Machine-learning estimates for real and hypothetical materials (not calculations)

Sc4O4S3 (Amm2, no. 38), (100) facet, from the bulk band edges by ML-DFT-r2SCAN => ionization potential (IP) 5.33 eV
RhZnMnSi (F-43m, no. 216), (110) facet by ML-RPBE => energy of carbon adsorption with the revised Perdew–Burke–Ernzerhof (RPBE) functional 2.71 eV
Hf(0001)/1L GaSe by ML-r²SCAN+rVV10 => energy per unit area to separate the interface into unrelaxed slabs 4.26 J m-2
Rh6Ni5Co4Sc4 (Cm, no. 8) by ML-DFT-r2SCAN => estimated bandgap 0.00 eV
InAlAs2(110) with a VCoSi overlayer by ML-r²SCAN with HSE06 band edges (remark: this method failed a lab check) => n-type Schottky barrier 0.45 eV
amorphous In2O3–ZnO–GeO2–SnO2 (25 mol% In2O3, 45 mol% ZnO, 15 mol% GeO2, 15 mol% SnO2) by ML-r²SCAN+rVV10 (remark: a learned potential made the glass) => E-modulus 102 GPa
Cd2SiTe4 (P-42m, no. 111), (103) facet by ML-r²SCAN+rVV10 => specific surface energy 0.46 J m-2
3C-SiC(100) with a V2C overlayer by ML-r²SCAN with HSE06 band edges (remark: this method failed a lab check) => n-type Schottky barrier 0.40 eV
SrLaAgSe2S (Cmcm), interstitial H, in the growth that favours it most by ML-r²SCAN+rVV10 with HSE06 band edges (remark: further charges may be stable) => defect formation enthalpy with the Fermi energy at midgap 1.73 eV
K3SbSe3 (P213, no. 198), (210) facet by ML-r²SCAN+rVV10 => specific surface energy 0.38 J m-2
ordered Ge0.5Si0.5 (P21/m, no. 11), Ge vacancy diffusion, ion charge: 2, path: the easiest by ML-r²SCAN+rVV10 on a learned potential's paths => migration barrier Em 0.58 eV
Re(10-11) on top of InGaP2(112) [zincblende (110)] by ML-r²SCAN+rVV10 (remark: this method failed a lab check) => work of separation W_sep 3.28 J m-2
AlHfIr2 (Fm-3m, no. 225) by ML-DFT-r2SCAN => bulk resistivity at room temperature 24.8 μΩ-cm
MoSi2(110)/1L Bi2Te3 by ML-r²SCAN+rVV10 => energy per unit area to separate the interface into unrelaxed slabs 1.14 J m-2
Sn27Ni27Zr26 (F-43m, no. 216), (111) facet by ML-DFT-r2SCAN => electron work function 4.09 eV
Sr2NBr (I-42d, no. 122), T/K = 300 by ML-DFT-r2SCAN => lattice thermal conductivity without isotope scattering 1.63 W/(m K)
SrS2O4 (Pbcm, no. 57) by ML-PBE0 => electronic part of the relative permittivity (εel) 2.69
amorphous HfO2-SiO2-ZrO2-TiO2 (molar ratio 52:22:14:12) by ML-r²SCAN with HSE06's shift (remark: a learned potential made the glass; this method failed a lab check) => estimated E_Tauc 4.46 eV
SiC (P63mc, no. 186), point defect P_{Si} by ML-DD-RSH-CAM (remark: further charges may be stable) => (0/-) charge transition level above the VBM 3.64 eV
C7H4Cu2N6 (P212121, no. 19) by ML-DFT-r2SCAN => electronic part of the relative permittivity (εel) 3.71
Al19Hf3Zr2Sc4 (P4/mmm, no. 123) by ML-DFT-r2SCAN => elastic shear modulus 77 GPa
C22H13BrO3 (P-1, no. 2) by ML-r²SCAN+rVV10 => elastic shear modulus 5.2 GPa
Ba0.5Ca0.5Sn0.75Ti0.25O3/KxAg1−xTaO3 (x = 0.5) interface grown on Ba0.5Ca0.5Sn0.75Ti0.25O3(001) by an ML model of a dielectric-dependent hybrid + SOC (remark: this method failed a lab check) => VBO (Ba0.5Ca0.5Sn0.75Ti0.25O3 − K0.5Ag0.5TaO3) -0.59 eV
amorphous Se40As28S26Ba6 by ML-r²SCAN+rVV10 (remark: a learned potential made the glass) => E-modulus 15.5 GPa